Formula & Space group & System & Functional & Remark & Result \\
\hline
glassy Se-Ge-As (15 at.% Ge and 11 at.% As, balance Se) & - & - & an ML model of a learned potential & - & density 4.02 g/cm³ \\
Zr$_2$Ni/GaAs(110) Schottky contact & - & - & ML-DFT (r2SCAN) & - & interface energy -0.45 J/m² \\
MoNi4 on ZnO(10-10) & - & - & ML-DFT (r2SCAN) & - & interface energy 1.98 J/m² \\
cubic terbium palladium phosphide (Tb$_{16}$PdP$_{15}$) & Im$\bar{3}$m & - & ML-DFT (r2SCAN) & - & bulk modulus 89 GPa \\
orthorhombic magnesium phosphide (MgP$_2$) & Pna2$_1$ & neutral phosphorus vacancy, P-rich & ML-DFT (r2SCAN) & - & formation energy 2.41 eV \\
glassy tellurium niobium oxide (Te$_{0.84}$Nb$_{0.16}$O$_{2.08}$) & - & - & ML-r²SCAN+rVV10 & a learned potential made the glass & Young's modulus 50.3 GPa \\
PaNF & R-3m & (11-23) surface & ML-DFT (r2SCAN) & - & ionization potential 2.70 eV \\
amorphous Sb41Ge19Se40 & - & - & ML-r²SCAN+rVV10 & a learned potential made the glass & density 5.33 g/cm³ \\
triclinic C$_9$H$_{15}$VO$_2$ & P1 & - & ML-r²SCAN+rVV10 & - & shear modulus 5.7 GPa \\
Lu2HgS4 & Fd-3m & (210) surface & ML-DFT (r2SCAN) & - & surface energy 0.69 J/m² \\
crystalline CdTi on a-HfSiO$_4$, interfacial oxygen 2 nm⁻² & - & - & ML-DFT (r2SCAN) & a learned potential made the glass & unrelaxed work of separation 2.01 J/m² \\
tetragonal MgCuGe$_2$As$_4$ & I$\bar{4}$ & - & ML-r²SCAN+rVV10 & - & formation energy -0.14 eV per atom \\
monoclinic strontium perrhenate(001) surface & C2/m & from the bulk band edges & ML-hybrid DFT (HSE06) & - & ionization potential 9.53 eV \\
cubic Sn$_{15}$SiTe$_{16}$ & Im$\bar{3}$m & - & ML-r²SCAN+rVV10 & - & bulk modulus 46.5 GPa \\
Ni$_2$B(101) covered by Ti(0001) & - & - & ML-r²SCAN+rVV10 & this method failed a lab check & work of separation 5.36 J/m² \\
a-Lu$_{0.9}$Ti$_{0.1}$O$_{1.55}$ in contact with SiGe & - & - & ML-r²SCAN with hybrid band edges & a learned potential made the glass; this method failed a lab check & electron barrier 2.12 eV \\
triclinic Y$_3$MgAl$_3$VSe$_{11}$ & P$\bar{1}$ & at 300 K & ML-r²SCAN+rVV10 & - & isotopically pure lattice thermal conductivity 1.43 W/(m K) \\
rhombohedral indium niobium fluoride (InNbF$_6$) & R$\bar{3}$ & - & ML-DFT (r2SCAN) & - & mean electron effective mass 10.7 electron masses \\
glassy Si:H (24 at.% H, 2.281 g/cm3) & - & - & ML-r²SCAN+rVV10 & a learned potential made the glass & formation energy 0.24 eV/atom \\
rhombohedral indium aluminum arsenide (InAlAs$_2$) & R3m & vanadium atom occupying an aluminum lattice site & ML-hybrid DFT (HSE06) & further charges may be stable & transition level above valence band (+1/0) 0.01 eV \\
TiRh2Au2 & C2/m & - & ML-DFT (r2SCAN) & - & bulk modulus 196 GPa \\
triclinic Cu$_5$CdSi$_8$O$_{20}$(OH)$_4$ & P$\bar{1}$ & - & ML-r²SCAN+U & - & bulk modulus 61 GPa \\
monoclinic lithium silver vanadium oxide (LiAg$_2$VO$_4$) & Cc & - & ML-DFT (r2SCAN) & without LO-TO splitting & highest zone-center phonon frequency 846 cm⁻¹ \\
ZnO/Ga$_{0.6875}$Al$_{0.3125}$N heterojunction on a (0001) In$_{0.125}$Al$_{0.875}$N substrate & - & - & ML-HSE06+SOC & this method failed a lab check & electron barrier from the first layer into the second 0.76 eV \\